Machine-learning estimates, not calculations

YbHg(100) (Pm-3m)/Zr3AlN(021) (Cmcm) interface; surrogate r²SCAN+rVV10; work of separation (WoS): 2.52 J/m²
Ni2B(101) (I4/mcm)/Ba2OTe(001) (P4/nmm) interface; surrogate r²SCAN+rVV10 (remark: this method failed a lab check: work of separation); work of separation (WoS): 1.04 J/m²
InSb(111)A (F-43m)/BaTe3(100) (P-421m) interface; surrogate r²SCAN+rVV10; work of separation (WoS): 0.87 J/m²
MoB2(10-11) (R-3m)/TiH2(112) (I4/mmm) interface; surrogate r²SCAN+rVV10; work of separation (WoS): 3.42 J/m²
Er(0001) (P63/mmc)/PdSi(111) (Pnma) interface; surrogate r²SCAN+rVV10; work of separation (WoS): 3.52 J/m²
TbVO4(100) (I41/amd)/V2O5(001) (P21/m) interface; surrogate r²SCAN+rVV10; work of separation (WoS): 0.5 J/m²
Ta2Te3(20-1) (C2/m)/Ti(0001) (P63/mmc) interface; surrogate r²SCAN+rVV10; work of separation (WoS): 1.79 J/m²
P213 RhSi(110) on Fm-3m Cu(100); surrogate r²SCAN+rVV10; work of separation (WoS): 2.89 J/m²
NdGa2(10-12) (P6/mmm)/ThRh3(110) (Pm-3m) interface; surrogate r²SCAN+rVV10; work of separation (WoS): 4.14 J/m²
Nb5Se4(100) (I4/m)/GaSb(110) (F-43m) interface; surrogate r²SCAN+rVV10 (remark: this method failed a lab check: work of separation); work of separation (WoS): 0.41 J/m²
Ccce AuSn4(010) on R-3m SrCN2(01-12); surrogate r²SCAN+rVV10 (remark: this method failed a lab check: work of separation); work of separation (WoS): 0.46 J/m²
Ga(010) on ZnF2(110) (rutile structure); surrogate r²SCAN+rVV10 (remark: this method failed a lab check: a work of adhesion's change between two substrates); interfacial cleavage energy: 0.64 J/m²
Pa-3 SrN2O6(100) on I-42m Cu2HgGeS4(001); surrogate r²SCAN+rVV10; work of separation (WoS): 0.28 J/m²
PaAs2(001) (P4/nmm)/KI(110) (Fm-3m) interface; surrogate r²SCAN+rVV10 (remark: this method failed a lab check: work of separation); work of separation (WoS): 0.3 J/m²
Zr2Si(101) (I4/mcm)/K(100) (Im-3m) interface; surrogate r²SCAN+rVV10; work of separation (WoS): 0.81 J/m²
CaH2(001) (Pnma)/Ba3Nb2O8(0001) (R-3m) interface; surrogate r²SCAN+rVV10; work of separation (WoS): 0.65 J/m²
Ir3Si(001) (I4/mcm)/CuAu3(100) (Pm-3m) interface; surrogate r²SCAN+rVV10; work of separation (WoS): 3.74 J/m²
TaS3(10-1) (P21/m)/NbTe2(20-1) (C2/m) interface; surrogate r²SCAN+rVV10; work of separation (WoS): 0.28 J/m²